A fitted model's guesses for known or invented materials (not first-principles results).

Compound  Symmetry  Case  Functional  Remark  Result
51.5Al2O3-48.5SiO2 glass (mol%)  -  -  ML-HSE06  a learned potential made the glass  predicted energy gap including band tails 5.52 eV
Zr2Nb2SiTe6  P-4m2  -  ML-r2SCAN+D4  -  E_form -0.75 eV/atom
yttrium chromium oxide (YCrO3)  C2/c  -  ML-HSE06  -  predicted band gap Eg 4.29 eV
lithium indium chloride (LiInCl4)  I4_1/a  -  ML-r2SCAN  -  electron band mass 0.66 mₑ
Sb32As18Te44O6 glass  -  -  ML-r2SCAN+D3  a learned potential made the glass  predicted band gap excluding tail states 1.06 eV
magnesium molybdenum nitride (Mg3MoN4)  I-42m  (110) surface plane  ML-r2SCAN  -  γ_surf 1.69 J/m²
Tl3Cu2Br7  I4/mmm  -  ML-HSE06  -  predicted band gap Eg 0.00 eV
CdGeN2  Pmc2_1  (010) surface plane  ML-r2SCAN  -  γ_surf 1.16 J/m²
zinc titanium oxide (ZnTiO3)  P1  -  ML-r2SCAN  -  mh 2.70 mₑ
Fe-Pd compound FePd3  Fm-3m  -  ML-PBEsol  -  electron-phonon resistivity at 300 K 4.45 μΩ cm
rubidium nickel indium chloride (RbNiInCl6)  P312  -  ML-r2SCAN+U+rVV10  -  mh 8.7 mₑ
ordered ZnSn0.5Ge0.5Sb2  I-4  -  ML-r2SCAN  -  κL (avg., isotopically pure, 300 K, r2SCAN-BTE) 13.1 W/(m K)
Sr2TiGaIr2O12  P1  -  ML-r2SCAN  -  Drude plasma frequency 0.47 eV
β-Al0.5In0.5GaO3/β-AlIn0.5Ga0.5O3 heterojunction, coherently strained to (001)-oriented β-AlIn0.25Ga0.75O3  -  -  an ML model of a dielectric-dependent hybrid + SOC  this method failed a lab check  electron barrier from β-Al0.5In0.5GaO3 into β-AlIn0.5Ga0.5O3 0.17 eV
Ba3Sb2WO9  P-3m1  -  ML-r2SCAN  -  E_form -2.37 eV/atom
B82N9Mo9 glass  -  -  ML-r2SCAN  a learned potential made the glass; the modulus is about 15% above a fully relaxed glass's  tensile modulus 250 GPa
platinum manganese (101) (P4/mmm) contact on antimony telluride (0001) (R-3m)  -  -  ML-r2SCAN+rVV10 with HSE06 band edges  this method failed a lab check  electron barrier height -0.30 eV
ordered Ba0.875Sr0.125Ti2ZnTe6  I4mm  -  ML-r2SCANh  -  εs 22.6
lanthanum niobium oxide (LaNbO4)  P2/c  -  ML-r2SCAN  -  κL (avg., isotopically pure, 300 K, r2SCAN-BTE) 5.5 W/(m K)
Na3GeTe4  I-42m  (001) surface plane  ML-r2SCAN  -  γ_surf 0.18 J/m²
Ti-V-Al compound TiV2Al  F-43m  -  ML-r2SCAN  -  Drude plasma frequency 2.81 eV
cadmium manganese iron oxide (CdMnFe4O8)  F-43m  -  ML-r2SCAN+U  without LO-TO splitting  highest Γ-point phonon frequency 655 1/cm
manganese indium oxide (Mn6InO8)  Fm-3m  (111) surface plane  ML-r2SCAN  -  DFT-r2SCAN CH3 adsorption energy 0.08 eV
Ac2NCl3  Ibam  -  ML-r2SCAN  -  E_form -2.55 eV/atom
Ca4Sb2O(001) (I4/mmm)/Hf2N2S(01-11) (P-3m1)  -  -  ML-r2SCAN+rVV10 with HSE06 band edges  -  hole barrier from Ca4Sb2O into Hf2N2S 1.18 eV
Li3Mg2Pt3CdBi3  I-4m2  -  ML-r2SCAN  -  K0 78 GPa
BaMgTiO6  P312  -  ML-r2SCAN+U  -  clamped-ion dielectric permittivity ε(∞) 3.64
amorphous Te75Hf15Ni10 oxide  -  -  ML-r2SCAN with HSE06's shift  a learned potential made the glass; this method failed a lab check  predicted Tauc gap 3.64 eV
Si19Te15As11Se55 glass  -  -  ML-HSE06  a learned potential made the glass  predicted band gap excluding tail states 2.27 eV
Tm2SnTe  R-3m  -  ML-r2SCAN+rVV10  -  K0 62 GPa
43.5Al2O3-38.7SiO2-17.7Ta2O5 glass (mol%)  -  -  ML-r2SCAN with HSE06's shift  a learned potential made the glass; this method failed a lab check  predicted Tauc gap 5.13 eV
bismuth calcium tin oxide (Bi2CaSnO6)  R3  300 K  ML-r2SCAN+U  -  phonon thermal conductivity of the isotopically pure crystal 2.36 W/(m K)